Estimated by a model fitted to DFT

Compound  Method  Remark  Work of separation [J/m²]
hexagonal ZrB2(0001)/hexagonal WSe2(0001) interface  surrogate r2SCAN+rVV10  this method failed a lab check: work of separation  2.06
orthorhombic YGe3(021)/chalcopyrite MgGeAs2(100) interface  surrogate r2SCAN+rVV10  this method failed a lab check: work of separation  1.16
cubic GeTe(110)/rhombohedral CdCN2(01-12) interface  surrogate r2SCAN+rVV10  -  0.45
hexagonal Zn(0001)/tetragonal BaS3(001) interface  surrogate r2SCAN+rVV10  this method failed a lab check: work of separation  0.6
cubic TiW(100) [bcc (100)]/CaF2-type NiSi2(110) interface  surrogate r2SCAN+rVV10  -  3.86
rhombohedral RbYS2(0001)/orthorhombic K2PtS2(011) interface  surrogate r2SCAN+rVV10  -  0.42
rhombohedral As(0001)/cubic LiBr(100) interface  surrogate r2SCAN+rVV10  this method failed a lab check: work of separation  0.23
tetragonal YSi2(101)/tetragonal WB(001) interface  surrogate r2SCAN+rVV10  -  2.83
D03 LaMg3(100)/hexagonal Mg(0001) interface  surrogate r2SCAN+rVV10  -  1.39
Mn5Si3-type Y5Si3(10-10)/cubic Yb(110) interface  surrogate r2SCAN+rVV10  -  1.73
tetragonal Nb4O5(100)/SiO2(001) (P4_12_12) interface  surrogate r2SCAN+rVV10  this method failed a lab check: work of separation  2.95
cubic Mo3Si(110)/cubic Rb2PtCl6(110) interface  surrogate r2SCAN+rVV10  this method failed a lab check: work of separation  1.93
Os(0001) on Ga2O3(11−20) (corundum structure)  surrogate r2SCAN+rVV10  this method failed a lab check: a work of adhesion's change between two substrates  2.14
hexagonal Na3As(0001)/hexagonal WSe2(0001) interface  surrogate r2SCAN+rVV10  -  0.37
Pm-3m TiIr3(100) on C2/c SnNb2O6(100)  surrogate r2SCAN+rVV10  this method failed a lab check: work of separation  1.39
B2 YbIn(110)/tetragonal MgF2(110) interface  surrogate r2SCAN+rVV10  this method failed a lab check: work of separation  0.91